Rough figures, taken from calculations and perturbed at random

When Ti on Hf's site next to interstitial H in HfSiO4 (space group I41/amd) is calculated with approximate hybrid DFT (HSE06), the (−3/−2) triple acceptor level below the conduction band is 0.67 eV.